Machine-learning estimates, not calculations

crystal & space group & system & method & result \\
\hline
4H-SiC & - & substitutional Be on the C site and N at a site normally held by C on neighbouring sites & ML-estimated HSE06 & binding energy (positive if they attract) (Be_C(0) + N_C(+1) → Be_C–N_C(+1)) 0.46 eV \\
monoclinic HfO2 & - & Zr substituting for Hf beside Be in place of one Hf atom & ML-predicted HSE06 & binding energy at E_F = the host's own trapped hole's level 0.07 eV \\
monoclinic ZrO2 & P21/c & Cl substituting for O next to P replacing an O atom & ML-predicted HSE06 & binding energy (positive if they attract) (Cl_O(+1) + P_O(-1) → Cl_O–P_O(0)) 0.51 eV \\
wurtzite ZnO & - & V_O defect directly beside P on the O sublattice & estimated HSE06 & binding energy (positive if they attract) (P_O(-1) + v_O(0) → P_O–v_O(-1)) 0.35 eV \\
bixbyite In2O3 & - & complex of sodium substituting for indium and a P_In substitution & ML-HSE06 & neutral-state association energy 5.27 eV \\
wurtzite GaN & - & complex of phosphorus in place of one nitrogen atom and strontium in place of one gallium atom & ML-predicted HSE06 & binding energy (attraction positive) for P_N(0) + Sr_Ga(+1) → P_N–Sr_Ga(+1) 0.63 eV \\
silicon & - & interstitial Co next to interstitial Mn & surrogate HSE06 & binding energy of the neutral pair 0.75 eV \\
β-Si3N4 & - & one Ga atom in place of a host Si atom with Mg occupying one Si site as its nearest neighbour & ML-predicted HSE06 & binding energy (positive if they attract) (between neutral defects) 0.53 eV \\